Approximate values from a learned model.

crystal; space group; functional; result
Rb3NbSeS3; F-43m; ML-DFT-r2SCAN; electronic permittivity by r2SCAN 3.4
ZrTi2Pt3O12; P-421m; ML-DFT-HSE06; electronic permittivity 6.5
In3AsP2O10; P63/m; ML-DFT-r2SCAN; electronic permittivity 3.4
InGa3Te3S3; R3m; ML-DFT-r2SCAN; electronic permittivity by r2SCAN 7.6
europium(III) oxide (Eu2O3); P-3m1; ML-PBEsol+U; electronic permittivity 5.3
NdYO3; Pnma; ML-HSE06, on the structure from r2SCAN; electronic permittivity in HSE06 4.0
cesium lanthanum sulfate (CsLa(SO4)2); P21/c; ML-DFT-HSE06; electronic permittivity 2.6
Sc2ZnO4; P21/c; ML-DFT-r2SCAN; electronic permittivity 4.4
Mg15Te3Se8S4; R-3m; ML-DFT-HSE06; electronic permittivity 5.9
SrCa3O4; Pm-3m; ML-DFT-r2SCAN; electronic permittivity 3.5
RaMn2AlFeF12; C2/c; ML-r2SCAN+U and HSE06; electronic permittivity 2.4
Sr10Ti2Sn3O20; P4122; ML-DFT-HSE06; electronic permittivity 3.5
Ca2GeSe4; P21/c; ML-DFT-HSE06; electronic permittivity 5.8
strontium nitride (Sr3N2); C2/m; ML-DFT-r2SCAN; electronic permittivity by r2SCAN 6.5
Na2AgPS4; I-42m; ML-DFT-r2SCAN; electronic permittivity 4.7
Sr9Nb6Se16S8; P2/m; ML-DFT-HSE06; electronic permittivity 6.8